Neural-network predictions for materials that may not exist (not simulated directly)

[ML-r2SCAN+rVV10] Cu₃Au(111) on SrMoO₄(112) (remark: this method failed a lab check): work of interfacial separation per unit area = 0.66 J m⁻²